| compound | symmetry | theory | remark | result |
|---|---|---|---|---|
| Zn6V3Ti8O3 | #216 | ML-r2SCAN | - | interband contribution to ε2 at 0.5 eV 52 |
| Sc2HfErC2SeS | #160 | ML-r2SCAN | - | total density of states (TDOS) at EF 0.19 per eV per atom |
| Ag10In2Nb3Ca2 | #99 | ML-r2SCAN | - | second-order elastic constant C11 127 GPa |
| P63/mmc Re(10-11) on I4/mmm Ca4Sb2O(001) | - | ML-r2SCAN+rVV10 with HSE06 band edges | this method failed a lab check | p-type Schottky barrier 1.2 eV |